Surrogate-model predictions

| Formula | Method | Remark | Work of separation [J/m²] |
|---|---|---|---|
| film of Pca21 HfO2(110) on Fm-3m PbF2(110) | ML-predicted r2SCAN+rVV10 | - | 1.5 |
| film of P6/mmm NbB2(10-11) on P212121 Ag2SiO3(011) | ML-predicted r2SCAN+rVV10 | this method failed a lab check: work of separation | 2 |
| P42/mnm IrO2(100) on P-421m BaS3(100) | ML-predicted r2SCAN+rVV10 | this method failed a lab check: work of separation | 1.6 |
| film of Pmmn Cu3Sn(100) on P-3m1 HfSe2(0001) | ML-predicted r2SCAN+rVV10 | this method failed a lab check: work of separation | 0.5 |
| film of Pnma CaSnO3(010) on P63mc InN(10-10) | ML-predicted r2SCAN+rVV10 | - | 1.5 |
| film of P6/mmm TiB2(10-11) on Pm-3m RuAl(110) | ML-predicted r2SCAN+rVV10 | - | 4.7 |
| film of I4/mcm W5Si3(110) on I4/mcm CuAl2(110) | ML-predicted r2SCAN+rVV10 | - | 3.5 |
| C2/m TaSb2(10-1) on R-3 CaMgC2O6(10-11) | ML-predicted r2SCAN+rVV10 | this method failed a lab check: work of separation | 0.3 |
| CrB-type VB(111) covered by Pd(001) | ML-predicted r2SCAN+rVV10 | this method has passed no lab check, and failed one on pairs that react | 4.3 |
| Fm-3m BaTe(100) on R-3m Ba2NF(10-14) | ML-predicted r2SCAN+rVV10 | - | 0.5 |
| film of P6/mmm YSi2(10-11) on Fm-3m Ag(100) | ML-predicted r2SCAN+rVV10 | - | 1.7 |
| P63/mmc Be(0001) on Fm-3m PbTe(100) | ML-predicted r2SCAN+rVV10 | this method failed a lab check: work of separation | 0.7 |
| film of Pm-3m ScPt(111) on P-31m Ta2N(0001) | ML-predicted r2SCAN+rVV10 | - | 4 |
| fluorite-type ThO2(111) covered by Sr(111) | ML-predicted r2SCAN+rVV10 | this method failed a lab check: a work of adhesion's change between two substrates | 0.6 |
| film of Fm-3m Ni(111) on Fddd TiSi2(010) | ML-predicted r2SCAN+rVV10 | - | 3.9 |
| film of Pm-3m FeCo(110) on C2/m Pt3Si(10-1) | ML-predicted r2SCAN+rVV10 | - | 3.7 |
| Imma BaAg2(011) on P6/mmm ThIr5(0001) | ML-predicted r2SCAN+rVV10 | - | 2.8 |
| film of Fm-3m DyH2(111) on C2/c Cu6Sn5(100) | ML-predicted r2SCAN+rVV10 | - | 1.6 |
| film of P6222 TaGe2(0001) on P63/mmc La(0001) | ML-predicted r2SCAN+rVV10 | - | 2.8 |
| film of P42/mnm RuO2(100) on Pm-3m AuZn(110) | ML-predicted r2SCAN+rVV10 | - | 1.9 |
| film of P63/mmc Ru(0001) on I41md TaP(103) | ML-predicted r2SCAN+rVV10 | - | 4 |
| Im-3m Fe(100) on P-6m2 ZrTe(11-20) | ML-predicted r2SCAN+rVV10 | - | 2.3 |
| film of Pnma YCuS2(100) on P21/c Ba2Bi2O5(011) | ML-predicted r2SCAN+rVV10 | - | 0.8 |
| film of Pnma NiGe(101) on Fm-3m Ag(111) | ML-predicted r2SCAN+rVV10 | - | 2.1 |
| film of Pm-3m LaPd3(100) on F-43m NbRuSb(110) | ML-predicted r2SCAN+rVV10 | this method failed a lab check: work of separation | 3 |
| film of Fm-3m Ir(111) on P-421m BaS3(100) | ML-predicted r2SCAN+rVV10 | this method failed a lab check: work of separation | 2.2 |
| film of R-3m Ba3Nb2O8(0001) on P-3m1 Ba3MgNb2O9(0001) | ML-predicted r2SCAN+rVV10 | - | 1.5 |
| film of Pm-3n Nb3Pt(100) on I41/a CaWO4(001) | ML-predicted r2SCAN+rVV10 | this method failed a lab check: work of separation | 2 |
| film of P4mm BaTiO3(210) on Cmc21 BaZnF4(010) | ML-predicted r2SCAN+rVV10 | - | 0.8 |
| film of Fd-3m LaRu2(111) on R-3m B6O(0001) | ML-predicted r2SCAN+rVV10 | this method failed a lab check: work of separation | 4 |
| film of R-3c Cr2O3(01-12) on 4H SiC(11-20) | ML-predicted r2SCAN+rVV10 | - | 3.6 |
| film of Pm-3m SrHg(110) on Fd-3m Si(100) | ML-predicted r2SCAN+rVV10 | this method failed a lab check: work of separation | 2.2 |